Estimates from a network trained on simulations.

Calculations on a (210)-oriented surface of Ir4AgIn in P4/m with an ML model of the study of adsorption in HSE06 (starting from r2SCAN's structures) yield an adsorption energy of S by HSE06 of -2.0 eV.

Calculations on NaTa0.25Nb0.75O3/NaTaO3 on SrTiO3(001) with an ML model of a dielectric-dependent hybrid with spin–orbit coupling (remark: this method failed a lab check) yield a hole barrier from the first layer into the second of 0.2 eV.

Calculations on amorphous Si91Li6W3 oxide with ML-r2SCAN+rVV10 (remark: a learned potential made the glass) yield a density of 2.4 g/cm³.

With ML-r2SCAN meta-GGA, we obtain for BaNaLi3B2O6 in P21 a static dielectric constant of 9.

Calculations on a (0001)-oriented surface of AuSr2As in R-3m with ML-r2SCAN+rVV10 yield an ionization potential of 3.9 eV.

Calculations on a (110)-oriented surface of BeNa4AsH5 in P2 with ML-r2SCAN+rVV10 yield a surface energy of 0.4 J/m2.

Calculations on BP3N3HBr4Cl6 in P-1 with ML-r2SCAN+rVV10 yield a predicted band gap of 3.8 eV.

Calculations on VCr3O6 in R32 with ML-r2SCAN+U yield a hole mass of 8 m_e.

Calculations on a film of Fm-3m Cu (100) on I4/m Ga2Te5 (101) with ML-r2SCAN+rVV10 with HSE06 band edges (remark: this method failed a lab check) yield an electron barrier of 0.6 eV.

Calculations on In2Ga4O9 in C2/m with ML-r2SCAN meta-GGA yield a static dielectric constant of 11.

Calculations on ZnCa in Fm-3m with ML-r2SCAN meta-GGA yield a shear modulus of 22 GPa.

With ML-HSE06 hybrid DFT, we obtain for a (105)-oriented surface of Pd2Ce3O8 in I4/mmm (from the bulk band edges) an ionization potential of 6.1 eV.